Estimated by a model fitted to DFT

crystal	space group	system	theory	remark	result
hexagonal La$_{2}$O$_{3}$	-	complex formed by a La vacancy and Mn in an interstitial position (V$_{La}$–Mn$_{i}$)	ML-estimated HSE06	-	binding energy (positive if they attract) (v_La(-3) + Mn_i(+4) → v_La–Mn_i(+1)) 4.02 eV
α-Al$_{2}$O$_{3}$	-	complex formed by Li substituting for Al and N substituting for O (LiAl–NO)	ML-HSE06	shallow levels aren't counted	transition level above valence band (-1/-2) 2.58 eV
m-HfO$_{2}$	-	complex formed by Ba substituting for Hf and Mn in an interstitial position (Ba$_{Hf}$–Mn$_{i}$)	ML-estimated HSE06	shallow levels aren't counted	transition level above valence band (+2/+1) 1.81 eV
low quartz (SiO$_{2}$)	-	complex formed by Lu substituting for Si and H in an interstitial position (Lu$_{Si}$–H$_{i}$)	estimated HSE06	-	binding energy (positive if they attract) (between neutral defects) 5.85 eV
wurtzite GaN	P6$_{3}$mc	complex formed by C substituting for Ga and O in an interstitial position (C$_{Ga}$–O$_{i}$)	ML-HSE06	-	binding energy (positive if they attract) (between neutral defects) 2.24 eV
ZrO2	P42/nmc	Ca migration by the vacancy mechanism, tetragonal, on Zr's site, paired with a vacancy of Zr, charge -6	ML-estimated r2SCAN	-	migration barrier 2.96 eV
WSe$_{2}$	P6$_{3}$/mmc	interstitial As diffusion, bulk 2H, charge state -1	estimated r2SCAN	-	migration barrier 0.99 eV
TiSrO$_{3}$	I4/mcm	interstitial Cl diffusion, tetragonal, charge state +3	ML-estimated r2SCAN	-	migration barrier 1.71 eV
4H-SiC	-	complex formed by Li in an interstitial position and N in an interstitial position (Li$_{i}$–N$_{i}$)	ML-predicted HSE06	-	binding energy (positive if they attract) (Li_i(+1) + N_i(+1) → Li_i–N_i(+2)) 0.34 eV
ZnGaInO$_{4}$	P2/m	complex formed by Be substituting for Zn and an O vacancy (BeZn–VO), modeled as an ordered alloy	surrogate HSE06	-	binding energy (positive if they attract) (Fermi level at mid-gap) 0.52 eV
wurtzite ZnO	P63mc	Mg on Zn's site next to Ta on Zn's site	ML-HSE06	-	binding energy (positive if they attract) (between neutral defects) 0.01 eV
ceria (CeO$_{2}$)	-	complex formed by C substituting for Ce and La substituting for Ce (CCe–LaCe)	ML-estimated HSE06	-	binding energy (positive if they attract) (C_Ce(0) + La_Ce(-1) → C_Ce–La_Ce(-1)) 0.64 eV